Estimates, from a fitted model

Table. ML-estimated band gap [electron volts].
MgSr0.08B8.92N: 2.4
Tl2Zn3Te4: 1.4
P63mc Zr0.01Zn0.99O: 3.3
Zn4Si2H2O8.82Se0.18: 4.9
P-3m1 Ca0.94Ba0.06Zn2Sb2: 0.23
V2BiBO8: 2.4
Sc3C6N11: 3.9
Bi1.78Sb0.22Se3: 0.58
ErAl0.25Fe0.75O3: 2.2
Tl8C3NCl2I: 1.4
K4ZrSe4: 2.8
KAl0.74Te1.26O6: 3.4
NiGa2Se4: 1.2
Rb2HgI4: 2.9
Ca3.3Y0.7Bi3: 0.34
La5Mn6O4Se7: 1.3
Cd(Ga15Te23)2: 1.2
BaEu6MnCuSe13: 0.76
LuSc2Ga2HO8: 5.1
RbEuCl3: 3.0
Pca2_1 Sr3P3BrO10: 6.7
Tb4Ru(SO)4: 1.0
Li9Ti6NbO19: 3.6
RbY(MoO3)2: 0.9